CdSe/Cd0.625Zn0.375Te heterojunction, (110) orientation, at the in-plane lattice constant of CdS0.375Te0.625 | ML-HSE06 with spin–orbit coupling (remark: this method failed a lab check) | ΔE_v (CdSe relative to Zn0.375Cd0.625Te) -0.73 eV
amorphous Hf0.7Sr0.3O1.7 on monolayer MoS2 | ML-r²SCAN with hybrid band edges (remark: a learned potential made the glass; this method failed a lab check) | conduction band discontinuity (Hf0.7Sr0.3O1.7 relative to MoS2) 3.29 eV
PbTiO3/KNbO3 heterojunction, (001) orientation, at the in-plane lattice constant of NdGaO3 | an ML model of a dielectric-dependent hybrid with spin–orbit coupling (remark: this method failed a lab check) | ΔE_c (KNbO3 relative to PbTiO3) -0.58 eV
BiO2(11-1) surface [P21/c] | ML-r²SCAN+U+rVV10 | E_vac − E_VBM 6.34 eV
amorphous Sr48Ta33Hf15Ca4 oxide | ML-r²SCAN+rVV10 (remark: a learned potential made the glass) | density 6.37 g/cm^3
AlCoLa3S7(11-20) surface [P63], from the bulk band edges | ML-r²SCAN+rVV10 | E_vac − E_VBM 3.92 eV
Si2YIr(100) surface [Fm-3m] | ML-DFT-r2SCAN | work function Φ 3.68 eV
In7LaAs9 [F-43m] | ML-GW (G0W0 from r²SCAN) | predicted band gap 0.25 eV
Be2SrB [C2/m] | ML-r²SCAN+rVV10 | enthalpy of formation 0.01 eV/atom
Zn4HfSr(0001) surface [P6/mmm] | ML-DFT-r2SCAN | work function Φ 2.07 eV
RbAlF4 [Pmmn] | ML-DFT-r2SCAN | average electron effective mass 0.53 m_e
In2MgSe4(101) surface [P-42m] | ML-r²SCAN+rVV10 | surface energy γ 0.61 J/m²
GeSe [Pnma], Sb on Ge's site | ML-r²SCAN+rVV10 with HSE06 band edges (remark: further charges may be stable) | (−1/0) charge transition level above the VBM 1.15 eV
Ag2SiTe2Se [Cmc21] | ML-HSEsol | predicted band gap 1.20 eV
Ag(001)/Nb2C(01−11) interface | ML-r²SCAN+rVV10 (remark: this method failed a lab check) | interface separation energy 2.45 J/m²
Ir2Al12CaO3 [Cmcm] | ML-DFT-r2SCAN | enthalpy of formation -1.23 eV/atom
PbHf0.25Ti0.75O3/NaNbO3 on K0.5Ag0.5TaO3(001) | an ML model of a dielectric-dependent hybrid with spin–orbit coupling (remark: this method failed a lab check) | ΔE_v (PbHf0.25Ti0.75O3 relative to NaNbO3) 0.93 eV
MgLaBaSbO6(11-3) surface [Pc] | ML-DFT-r2SCAN | surface energy γ 1.32 J/m²
WVCs2Cl2F8 [C2/c] | ML-DFT-HSE06 | predicted band gap 2.15 eV
a-BaO-La2O3 (molar ratio 91.3:8.7) | ML-r²SCAN with HSE06's shift (remark: a learned potential made the glass; this method failed a lab check) | predicted band gap energy by the Tauc method 3.63 eV
Sr0.5Pb0.5HfO3/PbZr0.5Sn0.5O3 on PbHfO3(001) | an ML model of a dielectric-dependent hybrid with spin–orbit coupling (remark: this method failed a lab check) | ΔE_v (Sr0.5Pb0.5HfO3 relative to PbZr0.5Sn0.5O3) 0.12 eV
a-Se71S13Si9Ga7 | ML-r²SCAN+D3 (remark: a learned potential made the glass) | energy of formation -0.15 eV/atom
Li2MgSiS4 [I-42m] | ML-r²SCAN and r²SCAN+rVV10 | static k value 6.55
a-Al0.5B0.5O0.91N0.39 on 1L-WS2 | ML-r²SCAN with hybrid band edges (remark: a learned potential made the glass; this method failed a lab check) | conduction band discontinuity (Al0.5B0.5O0.91N0.39 relative to WS2) 2.17 eV
SnGe3S6 [P21], antisite germanium on the tin sublattice, at the defect's most favorable μ limit | ML-r²SCAN+rVV10 with HSE06 band edges (remark: further charges may be stable) | defect formation energy E^f for a mid-gap Fermi level 0.11 eV
ZrIr2 in contact with SiGe(110) | ML-DFT-r2SCAN | interface energy E_int 0.24 J/m²
Pd5Ca6 [C2/m] | ML-DFT-r2SCAN | enthalpy of formation -0.60 eV/atom
Ga2Ba4Te2Se5 [P4/mbm], antisite selenium on the tellurium sublattice, at the defect's most favorable μ limit | ML-r²SCAN+rVV10 with HSE06 band edges (remark: further charges may be stable) | defect formation energy E^f for a mid-gap Fermi level -0.01 eV
Rh12Sn14Pr21Sr2 [R-3m] | ML-DFT-r2SCAN | ρ(300 K) 152 μΩ·cm
GaAl2Sc2Mg3 [R-3m] | ML-DFT-r2SCAN | bare plasma frequency ω_pl 4.13 eV
Hg2KBr5 [P21/m] | ML-DFT-r2SCAN | high-frequency relative permittivity 3.93
cubic antiperovskite BiSr3N, interstitial hydrogen | ML-DD-RSH-CAM (remark: further charges may be stable) | (0/+1) charge transition level above the VBM 0.99 eV